Machine-learning estimates, not calculations

We ran surrogate r2SCAN+rVV10 on a film of α-W(100) on Hf2Si(001) and found that its interfacial work of separation is 6.03 J/m2.

We ran surrogate r2SCAN+rVV10 on a film of PdAs2(110) on Ta2N(10-10) and found that its interfacial work of separation is 2.7 J/m2.

When Fm-3m Co(100) on Fm-3m TiC(100) is calculated with surrogate r2SCAN+rVV10, the interfacial work of separation is 3.38 J/m2.

When a film of AlGaAs2(100) [zincblende (110)] on YScO3(100) is calculated with surrogate r2SCAN+rVV10, the interfacial work of separation is 1.91 J/m2.

We ran surrogate r2SCAN+rVV10 on a film of CrB4(001) on Pd3Sn(111) and found that its interfacial work of separation is 3.13 J/m2.

When a film of AlTi4N3(0001) on Mg3Nb6O11(0001) is calculated with surrogate r2SCAN+rVV10 (remark: this method failed a lab check: work of separation), the interfacial work of separation is 1.47 J/m2.

When Ru(0001) on CaWO4(112) is calculated with surrogate r2SCAN+rVV10 (remark: this method failed a lab check: a work of adhesion's change between two substrates), the interfacial work of separation is 0.94 J/m2.

When a film of NbGa3(101) on ZrS2(0001) is calculated with surrogate r2SCAN+rVV10 (remark: this method failed a lab check: work of separation), the interfacial work of separation is 0.79 J/m2.